Within ML-r2SCAN+rVV10 with HSE06 band edges, hexagonal CaTa₄O₁₁(101̄2) grown on orthorhombic barium cerate (001) is found to have a ΔE_v (CaTa₄O₁₁ relative to BaCeO₃) of -0.34 eV.